Learned estimates of DFT results:

Crystal	Space group	Method	Average sound speed v_avg [km s⁻¹]
C4F4BrCsN2O3	P21/c	ML-r2SCAN+rVV10	1.53